Estimates for ideal, clean interfaces

P6422 TaSi2 (10-10) covered by C2/m TaAs2 (10-1) by ML-r2SCAN+rVV10 => work of separation 2.1 J/m²
I4/mmm Ba2ZnN2 (001) covered by R-3m PtTe (0001) by ML-r2SCAN+rVV10 (remark: this method failed a lab check: work of separation) => work of separation 1 J/m²
P-3m1 Er2O2Se (0001) covered by Fm-3m CeO2 (111) by ML-r2SCAN+rVV10 => work of separation 2.1 J/m²
P63/mmc Cr2AlC(10-10) on I-42d ZnSnSb2(110) by ML-r2SCAN+rVV10 (remark: this method failed a lab check: work of separation) => work of separation 1.4 J/m²
Pnma ZrPtGe (001) covered by I41md TaP (001) by ML-r2SCAN+rVV10 => work of separation 4.4 J/m²
Cmcm ZrGe2(001) on P63/mcm Ti5Si3(10-10) by ML-r2SCAN+rVV10 => work of separation 3.6 J/m²
Im-3m Li (100) covered by Pm-3m CuAu3 (111) by ML-r2SCAN+rVV10 => work of separation 2.5 J/m²
R-3c IrF3 (0001) covered by I4/mmm WSi2 (101) by ML-r2SCAN+rVV10 (remark: this method failed a lab check: work of separation) => work of separation 3.5 J/m²
I4/mmm Ca4As2O (001) covered by Pm-3n V3Ge (110) by ML-r2SCAN+rVV10 (remark: this method failed a lab check: work of separation) => work of separation 1.6 J/m²
CuAu (101)/Mo2N (001) (anti-anatase type) stack by ML-r2SCAN+rVV10 (remark: this method has passed no lab check, and failed one on pairs that react) => work of separation 2.8 J/m²
R-3m NaYS2 (10-14) covered by Fd-3m YPt2 (110) by ML-r2SCAN+rVV10 (remark: this method failed a lab check: work of separation) => work of separation 1.6 J/m²
La (001)/Al-terminated Ti3AlC2 (0001) (312 MAX type) stack by ML-r2SCAN+rVV10 (remark: this method has passed no lab check, and failed one on pairs that react) => work of separation 2.2 J/m²